Estimates from a network trained on simulations for possibly hypothetical materials (not first-principles results)

Task: estimate the ML-PBEsol result for the (100) surface of Ti2V6Si2Rh in P-1.
Answer: surface energy 2.61 J/m²

Task: estimate the ML-r²SCAN result for the (001) surface plane of NpRh4Zn3 in P4/mmm.
Answer: surface energy 1.81 J/m²

Q: What does ML-r2SCAN+rVV10 give for the (100) surface plane of CdAu2GeSe2S2 in C2?
A: The surface energy is 0.36 J/m².

Q: What does ML-r2SCAN+rVV10 give for the (001) surface of HfThBeSi2 in Pnma?
A: The surface energy is 1.94 J/m².

Q: What does ML-r2SCAN+rVV10 give for the (0001) surface plane of NaGeTe in P-3m1?
A: The surface energy is 0.21 J/m².

Task: estimate the ML-r2SCAN+rVV10 result for the (311) surface of In4As3P in P-43m.
Answer: surface energy 0.88 J/m²

Q: What does ML-r²SCAN give for the (131) surface plane of Sc3BO in Cmcm?
A: The surface energy is 1.42 J/m².

Task: estimate the ML-r²SCAN result for the (110) surface of Li2Ge3Sr3O10 in Pbam.
Answer: surface energy 0.90 J/m²

Task: estimate the ML-r2SCAN+U result for the (103) surface plane of MnNbF6 in I4/mmm.
Answer: surface energy 0.30 J/m²

Q: What does ML-r²SCAN give for the (110) surface plane of Sr2Ca2Gd2TaNbO12 in C2?
A: The surface energy is 1.20 J/m².

Task: estimate the ML-r2SCAN+rVV10 result for the (11-1) surface of (BF3)(PF3) in P1.
Answer: surface energy 0.10 J/m²

Task: estimate the ML-PBEsol result for the (001) surface plane of Ba3O in Cmme.
Answer: surface energy 0.25 J/m²

Task: estimate the ML-r²SCAN result for the (010) surface plane of Ca2ScTaO6 in P-1.
Answer: surface energy 1.32 J/m²

Q: What does ML-r²SCAN give for the (11-23) surface plane of Zr6Au2CN in R3m?
A: The surface energy is 1.96 J/m².

Q: What does ML-r²SCAN give for the (031) surface plane of NbPtZr in Imma?
A: The surface energy is 2.23 J/m².

Task: estimate the ML-r²SCAN result for the (0001) surface plane of Nb3C4 in P-62c.
Answer: surface energy 2.11 J/m²